However they are worded, all statements below give machine-learned estimates of the named method's results, not calculations or measurements. Some random noise has been added.

Based on surrogate r2SCAN+rVV10, the film-substrate work of separation (including relaxation, with the impurity remaining on the surface where it is more stable) for the La(111)/TaC(110) (rock salt structure) boundary decorated with 0.86 ML of B (remark: this method has passed no lab check, and failed one on pairs that react) is estimated at 3.5 J/m².
Our surrogate r2SCAN+rVV10 estimate of the relaxed separation work for CuZn(110) deposited over O at an areal density of 11.4 nm^-2 on molybdenum disilicide-type WSi2(001) (remark: this method has passed no lab check, and failed one on pairs that react) is about 1.5 J/m².
What does surrogate r2SCAN give for the relaxed film-substrate work of separation of the Sb(0001)/Ti-ended Ti2SnC(0001) (211 MAX structure) interface with 8.7 atoms/nm² of O (remark: not checked against measurements)? 0.2 J/m².
We consider a film of Fe(110) on PtCoO2(11-20) (delafossite structure) with 9.5 atoms/nm² of S at the interface (remark: this method has passed no lab check, and failed one on pairs that react), for which the surrogate r2SCAN+rVV10 relaxed work of separation (impurity left on the energetically preferred surface) is about 1.1 J/m².
System: Cu(111) on tugarinovite-type MoO2(100) with a sheet density of 7.3e14 Cl atoms per cm² between them (remark: not checked against measurements); functional: surrogate r2SCAN; film-substrate work of separation (including relaxation, with the impurity remaining on the surface where it is more stable): 0.6 J/m2.
Checked the surrogate r2SCAN relaxed separation energy per unit area for rutile-type MgF2(110) coated with In(101), with Cl at a dose of 2.0e14 cm^-2 at the boundary (remark: not checked against measurements) and got 0.5 J/m2.
Our surrogate r2SCAN estimate of the work of separation (relaxed, with the impurity staying on whichever surface gives the lower energy) for the In(101)/Hf-ended SrHfO3(101) (orthorhombic perovskite structure) interface after the addition of 3.0e14 F atoms per square centimetre (remark: not checked against measurements) is 0.8 J/m2.
Next is the Nb(110)/anti-rutile-type Ti2N(111) boundary decorated with 10.1 atoms of H per square nanometre (remark: this method has passed no lab check, and failed one on pairs that react), where surrogate r2SCAN+rVV10 puts the relaxed work of separation (impurity left on the energetically preferred surface) at 2.90 J/m2.
For Cr(110) deposited over 2.7e14 N atoms per square centimetre on Ta-ended tungsten carbide-type TaN(0001) (remark: not checked against measurements), the surrogate r2SCAN relaxed work of separation is 5.88 J/m².
Surrogate r2SCAN+rVV10 | Al-ended aluminium diboride-type AlB2(0001) covered first with 12.9 atoms of Cl per square nanometre and then with In(101) (remark: this method has passed no lab check, and failed one on pairs that react) | relaxed film-substrate work of separation | 0.37 J/m²
According to surrogate r2SCAN+rVV10, the relaxed adhesion energy (work per area to split the interface, minimized over which surface keeps the impurity) for Pd(001) on Sr-ended orthorhombic perovskite-type SrHfO3(101) with Cl at 12.1 atoms per nm² trapped beneath the film (remark: this method failed a lab check: a work of adhesion's change between two substrates) equals 1.4 J/m².
Result for the TiN(001)/rock salt-type MgO(110) stack with C at 8.0 atoms per nm² between the layers (remark: this method failed a lab check: a work of adhesion's change between two substrates), surrogate r2SCAN+rVV10 level, work of separation: 1.48 J/m2.
Our surrogate r2SCAN estimate of the film-substrate work of separation (including relaxation, with the impurity remaining on the surface where it is more stable) for Ir(001) deposited over 1.0e15 atoms/cm² of O on IrO2(110) (rutile structure) (remark: not checked against measurements) is 0.7 J/m².
The surrogate r2SCAN data give the relaxed work of adhesion for the Ir(111)/corundum-type In2O3(0001) interface with O at 0.77 monolayer coverage (remark: not checked against measurements) as 0.39 J/m².
